Neural-network predictions for real and hypothetical materials

monolayer SnO on TiSe2
functional: ML-r²SCAN+rVV10 with HSE06 band edges
remark: this method failed a lab check
Schottky barrier height for electrons: 3.0 eV

triclinic RuSeS [P$\bar{1}$, #2], phosphorus atom occupying a sulfur lattice site
functional: ML-DD-RSH-CAM
remark: further charges may be stable
(0/−) level relative to the valence band maximum: 0.2 eV

α-Mg$_3$Sb$_2$, scandium atom occupying a magnesium lattice site
functional: ML-r²SCAN+rVV10 with HSE06 band edges
remark: further charges may be stable
(+/0) level relative to the valence band maximum: 0.6 eV

Fd$\bar{3}$m Ag$_2$MoO$_4$(110)/P4$_2$/mnm TiO$_2$(110)
functional: ML-r²SCAN+rVV10 with HSE06 band edges
VBO (Ag$_2$MoO$_4$ relative to TiO$_2$): 0.7 eV

bilayer TaO4I
functional: ML-r²SCAN+rVV10
remark: this method failed a lab check
work of adhesion (W$_{ad}$): 0.44 J m⁻²

GaAlSb2 [P-4m2], Gd on Ga's site, in the growth that favours it most
functional: ML-r²SCAN+rVV10 with HSE06 band edges
remark: further charges may be stable
ΔH$_f$ (E$_F$ = E$_{VBM}$ + E$_g$/2): 2.1 eV

amorphous Ti65Fe30Al5 oxide
functional: ML-r²SCAN+rVV10
remark: a learned potential made the glass
Young's modulus: 117 GPa

Sr4SnTi3O12 [I4mm]
functional: ML-hybrid DFT (HSE06)
formation energy: -3.0 eV per atom